Q: What does ML-r2SCAN give for tetragonal V3Ni4Co (space group I4/mmm)?
A: The unscreened plasma frequency is 2.97 eV.